Estimates for ideal, clean interfaces

Pb(111) (Fm-3m)/InF<sub>3</sub>(10-14) (R-3c) interface | estimated r2SCAN+rVV10 (remark: this method failed a lab check: work of separation) | work of separation 0.83 J/m²
PdAs<sub>2</sub>(100) (Pa-3)/AlSb(110) (F-43m) interface | estimated r2SCAN+rVV10 (remark: this method failed a lab check: work of separation) | work of separation 1.08 J/m²
R32 Ni3S2(21-31) on Fd-3m HfMo2(111) | estimated r2SCAN+rVV10 | work of separation 3.54 J/m²
NbRh<sub>3</sub>(110) (Pm-3m)/WC(11-20) (P-6m2) interface | estimated r2SCAN+rVV10 | work of separation 4.88 J/m²
F-43m InP(110) on Fddd Ag2SO4(111) | estimated r2SCAN+rVV10 | work of separation 0.98 J/m²
Zr<sub>2</sub>Se(100) (Pnnm)/PtCoO<sub>2</sub>(0001) (R-3m) interface | estimated r2SCAN+rVV10 | work of separation 4.53 J/m²
Ir(110) (Fm-3m)/CsF(100) (Fm-3m) interface | estimated r2SCAN+rVV10 (remark: this method failed a lab check: work of separation) | work of separation 0.7 J/m²
CdAs<sub>2</sub>O<sub>6</sub>(10-10) (P-31m)/Rb<sub>2</sub>SnCl<sub>6</sub>(100) (Fm-3m) interface | estimated r2SCAN+rVV10 | work of separation 0.35 J/m²
I4/mcm W2B(001) on I41/amd WB(112) | estimated r2SCAN+rVV10 | work of separation 5.63 J/m²
I-42d CuGaSe2(110) on R-3m RbLaO2(10-14) | estimated r2SCAN+rVV10 | work of separation 0.43 J/m²
Fm-3m Ir(111) on Fm-3m PbTe(100) | estimated r2SCAN+rVV10 (remark: this method failed a lab check: work of separation) | work of separation 1.94 J/m²
P4/mmm NbRu(101) on C2/c NdNbO4(010) | estimated r2SCAN+rVV10 (remark: this method failed a lab check: work of separation) | work of separation 1.9 J/m²
YGe<sub>3</sub>(010) (Cmcm)/AlInAs<sub>2</sub>(100) (P-4m2) [zincblende (110)] interface | estimated r2SCAN+rVV10 (remark: this method failed a lab check: work of separation) | work of separation 1.48 J/m²
Zr<sub>2</sub>Ni(110) (I4/mcm)/TmTl(111) (Pm-3m) interface | estimated r2SCAN+rVV10 | work of separation 3.21 J/m²
ThRh<sub>3</sub>(100) (Pm-3m)/Na(100) (Im-3m) interface | estimated r2SCAN+rVV10 | work of separation 1.89 J/m²
Sc<sub>4</sub>C<sub>3</sub>(110) (I-43d)/KI(110) (Fm-3m) interface | estimated r2SCAN+rVV10 | work of separation 0.77 J/m²